Surrogate-model predictions

## rhodium silicide (111) [P213] on top of LiGa(111) [Fd-3m]
estimated r2SCAN+rVV10 results
W_sep: 2.39 J m⁻²

## scandium fluoride (110) [Pm-3m] on top of lithium iodide (100) [Fm-3m]
estimated r2SCAN+rVV10 results
W_sep: 0.51 J m⁻²

## C2/m CoGe(001) on P63/mmc Mg(10-10)
estimated r2SCAN+rVV10 results
W_sep: 2.46 J m⁻²

## tungsten(111) [Im-3m] on top of molybdenum(110) [Im-3m]
estimated r2SCAN+rVV10 results
W_sep: 5.12 J m⁻²

## Fm-3m Li3Sb(100) on Fm-3m MgS(100)
estimated r2SCAN+rVV10 results
W_sep: 0.59 J m⁻²

## scandium(0001) on a tungsten trioxide (−101) substrate
estimated r2SCAN+rVV10 results
remark: this method failed a lab check: a work of adhesion's change between two substrates
W_sep: 2.71 J m⁻²

## SmSF(001) [P4/nmm] on top of calcium iodide (0001) [P-3m1]
estimated r2SCAN+rVV10 results
W_sep: 0.18 J m⁻²

## R-3c InBO3(10-14) on P2/c ScNbO4(010)
estimated r2SCAN+rVV10 results
W_sep: 1.04 J m⁻²

## titanium hydride (101) [I4/mmm] on top of VRh3(100) [Pm-3m]
estimated r2SCAN+rVV10 results
W_sep: 3.96 J m⁻²

## cobalt monogermanide (001) [C2/m] on top of molybdenum(110) [Im-3m]
estimated r2SCAN+rVV10 results
W_sep: 4.34 J m⁻²

## magnesium germanium phosphide (001) [I-42d] on top of iridium triphosphide (100) [Im-3]
estimated r2SCAN+rVV10 results
W_sep: 2.12 J m⁻²

## tantalum diantimonide (20-1) [C2/m] on top of cesium hydride (110) [Fm-3m]
estimated r2SCAN+rVV10 results
remark: this method failed a lab check: work of separation
W_sep: 0.59 J m⁻²

## AuSn4(010) [Ccce] on top of LiZn(100) [Fd-3m]
estimated r2SCAN+rVV10 results
W_sep: 1.62 J m⁻²

## scandium(0001) on a lithium gallate (100) substrate
estimated r2SCAN+rVV10 results
remark: this method failed a lab check: a work of adhesion's change between two substrates
W_sep: 2.96 J m⁻²

## holmium monotelluride (100) [Fm-3m] on top of dysprosium dihydride (111) [Fm-3m]
estimated r2SCAN+rVV10 results
W_sep: 1.04 J m⁻²

## cobalt monogermanide (001) [C2/m] on top of holmium monosulfide (100) [Fm-3m]
estimated r2SCAN+rVV10 results
W_sep: 2.35 J m⁻²

## YIr2(110) [Fd-3m] on top of NdRhO3(100) [Pnma]
estimated r2SCAN+rVV10 results
remark: this method failed a lab check: work of separation
W_sep: 3.84 J m⁻²

## R-3m RbErO2(0001) on I-42d MgGeP2(001)
estimated r2SCAN+rVV10 results
W_sep: 0.44 J m⁻²

## Pm-3m TiTc(110) on P4/mmm CoPt(001)
estimated r2SCAN+rVV10 results
W_sep: 4.95 J m⁻²

## TiTc(110) [Pm-3m] on top of terbium(10-11) [P63/mmc]
estimated r2SCAN+rVV10 results
W_sep: 3.14 J m⁻²

## Fm-3m PbS(100) on I4/mcm SrS2(001)
estimated r2SCAN+rVV10 results
W_sep: 0.58 J m⁻²

## Al3Sc(111) on an O-ended PdCoO2(0001) substrate
estimated r2SCAN+rVV10 results
remark: this method has passed no lab check, and failed one on pairs that react
W_sep: 4.47 J m⁻²

## ZnPdF6(0001) [R-3] on top of indium fluoride (0001) [R-3c]
estimated r2SCAN+rVV10 results
W_sep: 0.76 J m⁻²

## Im-3m Cr(110) on Ima2 Sr2In2O5(100)
estimated r2SCAN+rVV10 results
remark: this method failed a lab check: work of separation
W_sep: 3.42 J m⁻²